Estimated by a model fitted to DFT

ML-HSE06 predicts that P replacing an In atom next to substitutional Ti on the Zn sublattice in crystalline InGaZnO4, with Ga and Zn ordered in rows (remark: shallow levels aren't counted) has a +4/+2 thermodynamic level (from VBM) of 2.28 eV.
surrogate HSE06 predicts that Br replacing an O atom next to In in place of one Hf atom in monoclinic HfO2 in P21/c (remark: shallow levels aren't counted) has a transition level above valence band (+2/0) of 1.03 eV.
ML-estimated HSE06 gives a single Zn atom replacing Hf immediately neighbouring one La atom in place of a host Zr atom in HfZrO4 in Pc (an ordered alloy) a stabilization energy of the pair in La_Zr(0) + Zn_Hf(0) → La_Zr–Zn_Hf(0) of 1.23 eV.
estimated r2SCAN predicts that the +1 state of the Ga_Si–V_Si complex in Si in Fd-3m (diamond-cubic) has a long-range migration barrier of 1.47 eV.
surrogate HSE06 predicts that the V_O defect next to a single Ni atom replacing La in hexagonal La2O3 in P-3m1 has a binding energy (positive if they attract) (Ni_La(-2) + v_O(0) → Ni_La–v_O(-2)) of 0.91 eV.
surrogate HSE06 gives a complex of the V_C defect and one Li atom in an interstitial position at nearest-neighbour separation in 3C-SiC (remark: shallow levels aren't counted) a +2/+1 transition level relative to the CBM (downward) of 1.04 eV.
ML-predicted r2SCAN predicts that Co migration by the interstitial mechanism in GeO2 in P42/mnm (rutile, charge 0) has a migration barrier of 0.2 eV.
ML-predicted HSE06 predicts that Sn on Al's site next to interstitial Cu in α-Al2O3 has a pair binding energy at total charge 0 of 1.14 eV.